# A fitted model's guesses for materials that may not exist (not calculations)

interface of InPSb (Sb content 31.25%) with AlAsP (P content 6.25%) grown on GaP(001); ML-HSE06+SOC (remark: this method failed a lab check); ΔEc (AlAs0.9375P0.0625 relative to InP0.6875Sb0.3125): 0.4 eV
interface of GaAsP (P content 6.25%) with AlAsSb (Sb content 31.25%) grown on In0.75Al0.25As(001); ML-HSE06+SOC (remark: this method failed a lab check); ΔEc (AlAs0.6875Sb0.3125 relative to GaAs0.9375P0.0625): 0.6 eV
interface of InAlP (In content 25%) with Al0.875Ga0.125As0.8125P0.1875 grown on Ge(001); ML-HSE06+SOC (remark: this method failed a lab check); ΔEc (Al0.875Ga0.125As0.8125P0.1875 relative to In0.25Al0.75P): 0.2 eV
interface of In0.1875Al0.0625Ga0.75As with AlGaAs (Al content 75%) grown on GaAs(001); ML-HSE06+SOC (remark: this method failed a lab check); ΔEc (Al0.75Ga0.25As relative to In0.1875Al0.0625Ga0.75As): 0.4 eV
GaAs0.0625Sb0.9375/GaSb on InP(110); ML-HSE06+SOC (remark: this method failed a lab check); ΔEc (GaSb relative to GaAs0.0625Sb0.9375): 0.0 eV
interface of CdSSe (Se content 56.25%) with ZnCdSe (Zn content 62.5%) grown on InP(001); ML-HSE06+SOC (remark: this method failed a lab check); ΔEc (Zn0.625Cd0.375Se relative to CdS0.4375Se0.5625): 0.4 eV
interface of HgCdS (Hg content 6.25%) with InGaAs (In content 12.5%) grown on GaAs(001); ML-HSE06+SOC (remark: this method failed a lab check); ΔEc (In0.125Ga0.875As relative to Hg0.0625Cd0.9375S): 0.5 eV
Si0.59375Ge0.375Sn0.03125/Si0.15625Ge0.84375 on GaAs(001); ML-HSE06+SOC (remark: this method failed a lab check); ΔEc (Si0.15625Ge0.84375 relative to Si0.59375Ge0.375Sn0.03125): 0.4 eV
interface of Mg0.3125Zn0.375Cd0.3125Se with In0.8125Al0.1875As0.375P0.625 grown on Zn0.625Cd0.375Se(001); ML-HSE06+SOC (remark: this method failed a lab check); ΔEc (In0.8125Al0.1875As0.375P0.625 relative to Mg0.3125Zn0.375Cd0.3125Se): -0.1 eV
interface of HgMgSe (Hg content 62.5%) with cadmium telluride grown on CdTe(001); ML-HSE06+SOC (remark: this method failed a lab check); ΔEc (CdTe relative to Hg0.625Mg0.375Se): 1.0 eV
interface of AlGaAs (Al content 50%) with magnesium sulfide grown on AlAs(001); ML-HSE06+SOC (remark: this method failed a lab check); ΔEc (MgS relative to Al0.5Ga0.5As): 0.0 eV
interface of SiGe (Ge content 18.75%) with SiGe (Ge content 68.75%) grown on Si0.59375Ge0.40625(001); ML-HSE06+SOC (remark: this method failed a lab check); ΔEc (Si0.3125Ge0.6875 relative to Si0.8125Ge0.1875): 0.4 eV